compound & space group & theory & sunlight absorbed by an opaque piece [%] \\
\hline
LaNiAuAl5 & No. 44 & ML-DFT-r2SCAN & 41 \\